Estimates for ideal, clean interfaces

1. rhombohedral Bi2GeTe4(0001) grown on cubic PbSe(100): ML-estimated r²SCAN+rVV10 work of separation per unit area 0.3 J/m^2
2. L12 ThRh3(111) grown on monoclinic ScAl3N4(010) [wurtzite (11-20)]: ML-estimated r²SCAN+rVV10 (remark: this method failed a lab check: work of separation) work of separation per unit area 2.24 J/m^2
3. ScN(001) (rock salt type) with a La(001) overlayer: ML-estimated r²SCAN+rVV10 (remark: this method failed its lab check) interface separation energy 1.26 J/m^2
4. cubic GaSb(110) grown on orthorhombic Zn2SnO4(010) [spinel (110)]: ML-estimated r²SCAN+rVV10 work of separation per unit area 1.46 J/m^2
5. α-Ti3AlC2(0001) grown on tetragonal BAsO4(100): ML-estimated r²SCAN+rVV10 (remark: this method failed a lab check: work of separation) work of separation per unit area 4.49 J/m^2
6. I4/mcm Co2B(110) on P-3m1 Zr5Te6(11-20): ML-estimated r²SCAN+rVV10 work of separation per unit area 3.44 J/m^2
7. orthorhombic Ru2Si(001) grown on cubic YPd3(100): ML-estimated r²SCAN+rVV10 work of separation per unit area 3.48 J/m^2
8. trigonal HfTe2(0001) grown on rhombohedral YOF(0001): ML-estimated r²SCAN+rVV10 (remark: this method failed a lab check: work of separation) work of separation per unit area 0.38 J/m^2
9. Pm-3n Nb3Pt(100) on Fd-3m LaRh2(100): ML-estimated r²SCAN+rVV10 work of separation per unit area 4.55 J/m^2
10. Pm-3m LaMg(100) on F-43m SiC(110): ML-estimated r²SCAN+rVV10 (remark: this method failed a lab check: work of separation) work of separation per unit area 2.81 J/m^2
11. P6222 NbSi2(0001) on P63/mcm Y5Ge3(0001): ML-estimated r²SCAN+rVV10 work of separation per unit area 2.65 J/m^2
12. tetragonal Ta2Se(001) grown on monoclinic TaON(111): ML-estimated r²SCAN+rVV10 (remark: this method failed a lab check: work of separation) work of separation per unit area 0.44 J/m^2
13. TiSi2(010) (C54 structure) with a Zr(0001) overlayer: ML-estimated r²SCAN+rVV10 (remark: this method has passed no lab check, and failed one on pairs that react) interface separation energy 3.74 J/m^2
14. Fm-3m YSe(100) on Pnma NdScO3(101): ML-estimated r²SCAN+rVV10 (remark: this method failed a lab check: work of separation) work of separation per unit area 1.43 J/m^2
15. C40 NbGe2(10-10) grown on cubic Ni3Ge(110): ML-estimated r²SCAN+rVV10 work of separation per unit area 4.36 J/m^2
16. Im-3m K(110) on Cmcm AgCuS(010): ML-estimated r²SCAN+rVV10 (remark: this method failed a lab check: work of separation) work of separation per unit area 1.11 J/m^2
17. tetragonal YB4(100) grown on cubic CdS(111)A: ML-estimated r²SCAN+rVV10 (remark: this method failed a lab check: work of separation) work of separation per unit area 1.93 J/m^2
18. Pm-3m FeCo(110) on F-43m BP(110): ML-estimated r²SCAN+rVV10 (remark: this method failed a lab check: work of separation) work of separation per unit area 3.27 J/m^2
19. cubic Nb3Pt(110) grown on tetragonal LaCuOSe(100): ML-estimated r²SCAN+rVV10 (remark: this method failed a lab check: work of separation) work of separation per unit area 2.45 J/m^2
20. Cmcm SnSe(010) on F-43m CdSe(100): ML-estimated r²SCAN+rVV10 work of separation per unit area 0.44 J/m^2
21. fluorite-type NiSi2(111) grown on cubic SrTl(110): ML-estimated r²SCAN+rVV10 work of separation per unit area 1.85 J/m^2
22. rock-salt NdS(100) grown on monoclinic BiSe2(100): ML-estimated r²SCAN+rVV10 (remark: this method failed a lab check: work of separation) work of separation per unit area 1.23 J/m^2
23. β′-NbRu(110) grown on orthorhombic RuGa2(010): ML-estimated r²SCAN+rVV10 (remark: this method failed a lab check: work of separation) work of separation per unit area 4.1 J/m^2
24. L12 CuAu3(111) grown on α-SnWO4(010): ML-estimated r²SCAN+rVV10 (remark: this method failed a lab check: work of separation) work of separation per unit area 0.83 J/m^2
25. hexagonal Sc2O2S(0001) grown on rhombohedral KErS2(0001): ML-estimated r²SCAN+rVV10 work of separation per unit area 0.24 J/m^2
26. orthorhombic Ba2ZnSb2(110) grown on α-Li3N(10-10): ML-estimated r²SCAN+rVV10 work of separation per unit area 0.67 J/m^2
27. ZrSi2-type HfGe2(001) grown on rhombohedral Sb(0001): ML-estimated r²SCAN+rVV10 work of separation per unit area 0.71 J/m^2
28. 1:2 ordered perovskite Ba3MgNb2O9(10-12) grown on monoclinic Ba2ZnO3(010): ML-estimated r²SCAN+rVV10 work of separation per unit area 0.68 J/m^2
29. HfSiO4(101) (zircon type) with a CuZn(110) overlayer: ML-estimated r²SCAN+rVV10 (remark: this method failed a lab check: a work of adhesion's change between two substrates) interface separation energy 1.16 J/m^2
30. cubic ScPt3(111) grown on hexagonal InGaO3(0001): ML-estimated r²SCAN+rVV10 (remark: this method failed a lab check: work of separation) work of separation per unit area 1.99 J/m^2
31. cubic NaBr(110) grown on tetragonal PbF4(001): ML-estimated r²SCAN+rVV10 work of separation per unit area 0.47 J/m^2
32. C40 TaGe2(0001) grown on cubic CuI(111)A: ML-estimated r²SCAN+rVV10 (remark: this method failed a lab check: work of separation) work of separation per unit area 1.03 J/m^2